crystal  space group  system  theory  remark  result
Mg2InVN4  Pmn21  N vacancy  ML-HSE06  further charges may be stable  (+1/0) donor level above the valence band 2.37 eV
NbCuAg3Bi2Os  Cm  -  ML-r2SCAN  -  enthalpy of formation 0.13 eV atom⁻¹
amorphous Hf–Sc–Si–O–N (20 at.% Hf, 14.1 at.% Sc, 3 at.% Si, 54.8 at.% O and 8.2 at.% N)  -  -  ML-r2SCAN with HSE06's shift  a learned potential made the glass; this method failed a lab check  predicted Tauc bandgap E_g 4.26 eV
cubic Si(100)/kesterite Cu2ZnSnS4(001) interface, fit 2  -  -  ML-r2SCAN+rVV10 with HSE06 band edges  -  ΔE_v (film relative to the substrate) 0.39 eV
interface between Bi(0001) and CaF2(110) (fluorite type)  -  -  ML-r2SCAN+rVV10 with HSE06 band edges  -  φ_Bn 4.99 eV
interface between Cd(0001) and Y2SiO5(001) (X2 oxyorthosilicate type)  -  -  ML-r2SCAN+rVV10  this method failed a lab check  ideal work of separation 0.68 J/m²
GaAsSb (12.5% Sb)/AlAsP (6.25% P) heterojunction on a (001) GaAs substrate  -  -  ML-HSE06 + spin-orbit coupling  this method failed a lab check  ΔE_c (second layer relative to the first layer) 0.09 eV
CsTl(111)  Pmmm  -  ML-r2SCAN+rVV10  -  specific surface energy 0.25 J/m²
In2Co9Te2Au6Se6  P1  -  ML-r2SCAN  -  predicted energy gap 0.00 eV
monolayer PtSe2/Au(110) interface  -  -  ML-r2SCAN+rVV10  -  work per unit area to rigidly separate the interface 0.95 J/m²
KNi2AlSe6  P63/m  -  ML-r2SCAN+U  -  predicted energy gap 0.83 eV
Tl12H24SrCl2Sb6O7  C2  -  ML-r2SCAN+rVV10  -  average electron effective mass 0.40 m_0
ScZn12/SiGe(110) Schottky contact  -  -  ML-r2SCAN with HSE06 band edges  this method failed a lab check  φ_Bn 0.61 eV
monolayer SnSe on Cu(100)  -  -  ML-r2SCAN+rVV10  -  work per unit area to rigidly separate the interface 1.19 J/m²
Ti4Sn2N3  P-3m1  -  ML-r2SCAN  -  modulus of rigidity (G) 69 GPa
a-In-Ga-Hf-O (cation ratio In:Ga:Hf = 55:37:8)  -  -  ML-r2SCAN+rVV10  a learned potential made the glass  formation energy relative to the pure elements -2.04 eV atom⁻¹
CdSb-type ZnAs(010)/rhombohedral CdCN2(01-12) interface  -  -  ML-r2SCAN+rVV10 with HSE06 band edges  -  ΔE_v (film relative to the substrate) 1.46 eV
VNi3/Si(111) Schottky contact, with segregated S  -  -  ML-r2SCAN with HSE06 band edges  this method failed a lab check  φ_Bn 0.51 eV
Mg3Sc3H4PbNCl15  R3m  -  ML-r2SCAN+rVV10  -  average electron effective mass 12.5 m_0
trigonal MgO2H2(0001)/tetragonal AcOCl(001) interface  -  -  ML-r2SCAN+rVV10 with HSE06 band edges  -  ΔE_v (film relative to the substrate) 1.97 eV
Ga3AlP4  P-43m  substitutional oxygen impurity at the phosphorus site  ML-HSE06  further charges may be stable  (+1/0) donor level above the valence band 1.34 eV
LiTi10CuS20  R-3  -  ML-r2SCAN  -  enthalpy of formation -1.47 eV atom⁻¹
Rb4CaUSi4O14  P-4n2  (001) surface  ML-RPBE  -  DFT-RPBE adsorption energy E_ads of N 2.75 eV
monoclinic LuTaO4(010) contacted by C15 YPt2(100)  -  -  ML-r2SCAN+rVV10 with HSE06 band edges  this method failed a lab check  φ_Bn 1.15 eV
HfLa/amorphous HfO2 interface  -  -  ML-r2SCAN  a learned potential made the glass  unrelaxed W_ad 2.99 J/m²
Lu2CoGa8  P4/mmm  -  ML-r2SCAN  -  enthalpy of formation -0.45 eV atom⁻¹
La36Y19Sc3BRh3  Cmcm  -  ML-r2SCAN  -  plasma frequency 1.61 eV
Al2HfO4  C2/m  -  ML-r2SCAN0  -  electronic contribution to the dielectric constant 4.00
amorphous Ta/Si-doped Nb2O5 (14 cation % Ta and 8 cation % Si)  -  -  ML-r2SCAN+rVV10  a learned potential made the glass  dens. 4.39 g/cc
LaRhSi3  I4mm  -  ML-r2SCAN  -  bulk elastic modulus 123 GPa
Ti  P6/mmm  O as a dilute alloying solute  ML-r2SCAN  -  impurity solution energy relative to its pure element -3.99 eV
Ba2Zn2Al2O7(0001)  P312  -  ML-r2SCAN  -  r2SCAN-calculated oxygen adsorption energy ΔE_O 2.56 eV